Estimates, from a fitted model

For each compound: ML-estimated volume per atom [Å³/atom]; ML-estimated shear modulus [GPa]; ML-estimated bulk modulus [GPa]; ML-estimated Young's modulus [GPa]
Ag2F2O7P2Zn2 is 12.66 22.3 79 59
K3GdSi3O9 is 15.23 34.0 65 84
BaLiMoAsO7 is 14.08 29.4 49.0 76
Na2ZrOF4 is 13.12 31.3 54 79
Ba5Al2Cr2RuClO13 is 14.99 48.5 97 125
Pt2SNCl2F (P212121, #19) is 19.89 12.0 26.0 30.9
CaSr2MoN4 is 17.28 38.6 76 97
SbMg is 27.2 23.4 42.1 58
CuZn2Te3 is 26.8 20.1 50 53
ZnAgH6Ge5N3O is 14.05 16.2 29.7 41.8
RbCdSiAs2 is 26.8 18.4 33.6 46.8
Ta3ClO4 is 13.93 66 126 168
AlBSbI6C5H5 is 23.9 5.7 10.7 14.2
NdMgPd4 (F-43m) is 17.48 43.8 120 122
CeCrBrO4 is 16.97 26.3 50 66
Cs3Sr3AlP4 is 33.2 12.8 26.9 32.7
Sr3GeI2 is 38.0 15.2 24.5 37.2
La2TeIr4OF14 is 14.72 24.9 77 65
LaHI2 is 30.4 14.6 25.9 36.6
Al0.15Ga1.85O3 (R-3c) is 9.82 101 218 275
Sm4P2O11 is 12.69 61 137 154
MgPd3O4 is 11.13 60 201 154
SnI2O6N2 is 18.51 9.8 16.4 24.6
Cs2Al2B2S7 is 26.7 10.1 17.3 25.8
ZrAsO4 is 12.14 69 158 184
NaY4Hf2As3O18 is 13.15 57 130 149
C5H7NiO7 is 9.68 12.0 17.6 30.0
CsYb2AsS5 is 25.5 19.4 38.7 49.8
In0.85V0.15F3 is 14.24 23.7 31.2 56
SiBH10C2 is 10.02 4.83 8.2 12.0
KMgPS4 is 24.7 12.2 22.4 31.0
Co2H3C2SN3O5 is 11.76 15.2 29.8 39.1